Machine-learned estimates follow: all values approximate what the named method would give, and none is a calculation or measurement. Some random noise has been added.

In the case of interstitial Na next to interstitial Pd in diamond cubic Si (Fd-3m), the binding energy (positive if they attract) (between neutral defects) from ML-estimated HSE06 is 1.3 eV.
Based on ML-estimated HSE06, the Eb (neutral pair from neutral constituents, isolated defects minus complex) for interstitial Ag next to interstitial Au in zinc-blende SiGe (F-43m, an ordered alloy) is estimated at 1.0 eV.
If ML-estimated HSE06 is used for an extra Pt atom between lattice sites attached to the vacancy-centred B3V cluster in germanium, the resulting sequential binding energy (energy with which the preformed neutral cluster holds one further neutral interstitial) is 4.24 eV.
The pair binding energy (positive if bound) for neutral defects obtained with ML-estimated HSE06 for a S dopant on a Ge site complexed with a W dopant on a Si site in zinc-blende SiGe (chemically ordered alloy) is 2.1 eV.
The value we adopt for the ML-estimated HSE06 attachment energy (one extra neutral interstitial joining a neutral cluster, positive if bound) of the W_i defect attached to a cluster of one As substituted next to a vacancy in silicon-I is about 3.8 eV.
For Ta on Si's site next to vanadium on Si's site in diamond cubic Si (Fd-3m), the binding energy (positive if they attract) (between neutral defects) expected from ML-estimated HSE06 is 2.11 eV.
The value we adopt for the ML-estimated HSE06 pair binding energy (neutral defects, positive means attraction) of the Ag-O pair (Ag_{i}–O_{i}) in Si (silicon) is 0.5 eV.
The value we adopt for the ML-estimated HSE06 pairing energy for neutral pair from neutral constituents (energy cost of separating the pair) of As on Si's site next to interstitial Co in zinc-blende SiGe (F-43m, an ordered alloy) is about 0.1 eV.
The predicted binding energy (positive if they attract) (between neutral defects) for Y on Ge's site next to interstitial Al in diamond-cubic Ge (Fd-3m), using ML-estimated HSE06, is about 3.6 eV.
For a system consisting of the calcium–gold complex (Ca_Si–Au_Si) in diamond cubic silicon, the ML-estimated HSE06 binding energy (positive if they attract) (between neutral defects) is 1.4 eV.
The ML-estimated HSE06 pairing energy (neutral defects, positive means attraction) for a Mn–Cu defect pair (Mn_{Ge}–Cu_{Ge}) in zinc-blende SiGe (an ordered alloy) is 0.81 eV.
ML-estimated HSE06 predicts the complex binding energy for neutral defects (> 0 is attractive) for the Cu_i-Ti_Ge associate in α-germanium to be 1.3 eV.
What does ML-estimated HSE06 give for the E$_{bind}$ for neutral pair from neutral constituents (positive if bound) of the Zn$_\text{i}$–Se$_\text{Ge}$ complex in diamond-cubic Ge (Fd$\bar{3}$m)? about 1.4 eV.
The interstitial binding energy (relative to the existing neutral cluster and a distant neutral interstitial, positive if bound) that ML-estimated HSE06 assigns to the vacancy-centred SV cluster in silicon-I with the Cu_i defect attached is about 3.7 eV.
With the ML-estimated HSE06 functional, the binding energy of the complex (neutral defects, positive if bound) for the selenium-carbon pair (Se_{Ge}–C_{i}) in diamond-cubic germanium (Fd-3m) works out to 1.8 eV.
System: the Sb-Re pair (Sb$_\text{Ge}$–Re$_\text{Ge}$) in diamond-cubic germanium; functional: ML-estimated HSE06; binding energy (> 0 is attractive) for neutral pair from neutral constituents: about 1.4 eV.
For a system consisting of Bi on Si's site next to interstitial Mo in diamond cubic Si (Fd-3m), the ML-estimated HSE06 pairing energy (isolated defects minus complex) for neutral pair from neutral constituents is about -0.2 eV.
